ML estimates (not first-principles results)

ML-DFT (r2SCAN) run on Y3Ba4F17 (P1) finished: static permittivity = 11
ML-DFT (r2SCAN) run on Ag3ScP2S8 (C2/c) finished: static permittivity = 10
ML-r2SCAN+U run on Ti4Cu3Li2Cs3O12 (C2/m) finished: static permittivity = 17
ML-DFT (r2SCAN) run on SiAlPN4 (R3) finished: static permittivity = 7
ML-r2SCAN+U, with HSE06's ε∞ run on FeMg3Si2O8 (Pmc21) finished: static permittivity = 7
ML-r2SCANh run on BaMoO4 (barium molybdate) (I41/amd) finished: static permittivity = 7
ML-DFT (r2SCAN) run on MgSO4 (Pmn21) finished: static permittivity = 6.2
ML-r2SCAN and r2SCAN+rVV10 run on ZnK4P2 (R-3m) finished: static permittivity = 8
ML-r2SCAN+U and HSE06 run on SbVTeO6 (P-31c) finished: static permittivity = 29
ML-DFT (r2SCAN) run on Hf2SiN4 (C2/m) finished: static permittivity = 27
ML-DFT (r2SCAN) run on WAg2Te4O12 (C2/c) finished: static permittivity = 23
ML-r2SCAN+U, with HSE06's ε∞ run on WV7Ta7ZrO40 (P1) finished: static permittivity = 27
ML-r2SCAN+rVV10 and PBEsol+U run on MnSbSe2Br (Pnma) finished: static permittivity = 30
ML-DFT (r2SCAN) run on Mo3K2Se18 (P21) finished: static permittivity = 10
ML-r2SCAN and r2SCAN+rVV10 run on Sr5P8 (C2/m) finished: static permittivity = 16
ML-DFT (r2SCAN) run on ZnSi8Sn7F48 (Pm) finished: static permittivity = 12
ML-DFT (r2SCAN) run on CaSrRb3SbO6 (C2/m) finished: static permittivity = 11
ML-DFT (r2SCAN) run on ScBi2O4Cl (P4/mmm) finished: static permittivity = 28
ML-hybrid DFT (HSE06) run on C12H20O4 (P21) finished: static permittivity = 3.6
ML-DFT (r2SCAN) run on Ba2TbTaO6 (I4/m) finished: static permittivity = 37
ML-r2SCAN+U, with HSE06's ε∞ run on CoCu2SiO5 (C2/m) finished: static permittivity = 8
ML-DFT (r2SCAN) run on Zn2Tl4Sc3Li2RbTe12 (C2) finished: static permittivity = 24
ML-r2SCAN and r2SCAN+rVV10 run on Li2SnTe2S (Cmc21) finished: static permittivity = 9
ML-DFT (r2SCAN) run on Ca2Sb2O7 (calcium pyroantimonate) (P1) finished: static permittivity = 14
ML-DFT (r2SCAN) run on β-ThNa2F6 finished: static permittivity = 10
ML-DFT (r2SCAN) run on NaCs2As3O9 (P21/c) finished: static permittivity = 6.4
ML-r2SCAN0 run on Zn2GeO3 (R3c) finished: static permittivity = 7
ML-r2SCAN+U, with HSE06's ε∞ run on Fe8PdTi3O16 (P-4m2) finished: static permittivity = 20
ML-DFT (r2SCAN) run on ordered Ba0.25Sr1.75PClO4 (Pbcm) finished: static permittivity = 10
ML-DFT (r2SCAN) run on TlCsSe2 (C2/c) finished: static permittivity = 10
ML-DFT (r2SCAN) run on NbO(PO4) (P4/n) finished: static permittivity = 11
ML-DFT (r2SCAN) run on Ag2P4O11 (Pmc21) finished: static permittivity = 6.5